Approximate values from a learned model for materials that may not exist:

Fr2MgZn2Te4 in P-1 | ML-r2SCAN+rVV10 shifted to the HSE06 gap | refractive index at 589 nm 2.6
ScTi6Sn4 in R-3m | ML-r2SCAN | sunlight absorbed by an opaque piece 48 %
BaLa4Pb3O13 in P63 | ML-r2SCAN | mean sound speed 2.8 km/s
YPt2In in P63/mmc | ML-r2SCAN | reflectance (450 nm) 44 %